Machine-learning estimates, not calculations

| Compound | Symmetry | Case | Method | Remark | Result |
|---|---|---|---|---|---|
| HfZrO4 | Pc | complex of substitutional Sr on the Hf sublattice and Ti substituting for Hf, an ordered alloy | ML-predicted HSE06 | shallow levels aren't counted | energy of the -2/-3 transition above the valence band top 4.21 eV |
| bixbyite In2O3 | - | As on the O site paired with Si replacing an In atom | ML-predicted HSE06 | shallow levels aren't counted | energy of the +2/0 transition above the valence band top 1.84 eV |
| h-BN | P63/mmc | Cl on N's site next to Mg on B's site | ML-estimated HSE06 | shallow levels aren't counted | transition level above valence band (+2/+1) 0.22 eV |
| alpha-quartz GeO2 | - | Cd on the Ge site paired with Y replacing a Ge atom | surrogate HSE06 | shallow levels aren't counted | transition level above valence band (-1/-2) 2.95 eV |